Surrogate-model predictions for real and hypothetical materials (not calculations)

[an ML model of a learned potential] a-Si18.7La10.3Sr9.1O61.9: density = 4.12 g/cm^3
[ML-r²SCAN] (111)-oriented As1 Ca3 In1 surface (Pm-3m): vacuum work function = 3.25 eV
[ML-r2SCAN with HSE06's shift] amorphous Al56Sn26Ti18 oxide (remark: a learned potential made the glass; this method failed a lab check): predicted E_Tauc = 4.11 eV
[ML-r2SCAN with HSE06 band edges] ScP/InAs(001) interface (remark: this method failed a lab check): Schottky barrier height for electrons = -0.38 eV
[ML-r²SCAN] C2 Gd3 I9 Tb2 (Cm): bulk modulus K = 13.7 GPa
[ML-r²SCAN] C2 Ga1 Nb4 Sn1 (P-6m2): formation energy = -0.53 eV/atom
[ML-r2SCAN+rVV10] (001)-oriented Ca1 In24 Sc3 Y4 surface (P4/mmm): vacuum work function = 3.80 eV
[ML-RPBE] Nb4Cr3Ru (Pmmm), (001) surface: H adsorption energy (RPBE) = -0.80 eV